Approximate values: calculated results with some random noise added.

The approximate dielectric-dependent hybrid with spin–orbit coupling data give the barrier height for electrons going from the first layer to the second layer for LaScO3/CaZrO3 on LaSc0.25In0.75O3(001) (remark: this method failed a lab check: barrier for electrons) as -0.61 eV.
Approximate r2SCAN+rVV10 with HSE06 band edges barrier height for electrons going from the bottom layer to the top layer for ZrNI on Bi2Te2Se: about 0.8 eV.
At the approximate HSE06 level, the migration barrier at least along [1 2 -1] for V_O-mediated F_O diffusion in rhombohedral lithium metatantalate (q = +1) is about 2.70 eV.
We report the approximate r²SCAN binding energy of the complex for (O_Se–V_W)^-1 formed from O_Se^0 + V_W^-1 (positive = bound) for Se-site O adjacent to the W vacancy (OSe–VW) in 2H-tungsten(IV) selenide as 0.5 eV.
In approximate r²SCAN, the segregation energy from bulk Ge associated with P_Ge or P_Si at the Ge/Si(001) interface (0.84·10¹⁴ at./cm²) is about -0.25 eV.
The approximate r²SCAN ΔEm for 3D migration for V_W-mediated Si_W diffusion in bcc wolfram is 1.6 eV.
For N-site C adjacent to Al-site Ti (CN–TiAl) in wurtzite aluminium nitride, the binding energy of the complex for neutral defects (positive = bound) expected from approximate HSE06 is about 3.02 eV.
Result for the Y2Ge2O7(001)/LaP(100) heterojunction, approximate r2SCAN+rVV10 with HSE06 band edges level, barrier height for holes going from the film to the substrate: about -3.92 eV.
[approximate HSE06] The binding energy of the complex for neutral defects (positive = bound) for a Si antisite on the N site adjacent to a Si antisite on the N site (SiN–SiN) in β-trisilicon tetranitride is 4.9 eV.
The barrier height for holes going from the first layer to the second layer for Al0.75Ga0.25As/GaP0.6875Sb0.3125 on GaAs(001), according to approximate HSE06 with spin–orbit coupling, is about -0.35 eV.
Estimated binding energy of the complex for EF = Ev + Eg/2 (positive = bound) for a substitutional Bi impurity adjacent to a substitutional Si impurity (BiGe–SiGe) in diamond-cubic germanium (approximate HSE06): -0.14 eV.
